Estimates for ideal, clean interfaces

film of monoclinic NbAs2 (20-1) on cubic TbHg (100) by ML-predicted r²SCAN+rVV10 → separation work 2.94 J m-2
Pt (111)/CaTiO3 (100) by ML-predicted r²SCAN+rVV10 (remark: this method failed a lab check: a work of adhesion's change between two substrates) → ideal work of separation (W_sep) 1.11 J m-2
film of tetragonal CuMnAs (001) on fcc Pt (111) by ML-predicted r²SCAN+rVV10 → separation work 4.29 J m-2
P-6m2 WC(11-20) on Pbam Ca2SnO4(010) by ML-predicted r²SCAN+rVV10 (remark: this method failed a lab check: work of separation) → separation work 2.59 J m-2
CoAl (110)/Bi2O3 (−101) by ML-predicted r²SCAN+rVV10 (remark: this method failed a lab check: a work of adhesion's change between two substrates) → ideal work of separation (W_sep) 1.46 J m-2
film of orthorhombic K2PtS2 (011) on tetragonal Bi2O2Te (101) by ML-predicted r²SCAN+rVV10 → separation work 0.47 J m-2
Pnnm PtGe2(101) on Fm-3m LaMg3(111) by ML-predicted r²SCAN+rVV10 → separation work 2.58 J m-2
film of rhombohedral Sb (0001) on tetragonal PdHg (111) by ML-predicted r²SCAN+rVV10 → separation work 1.28 J m-2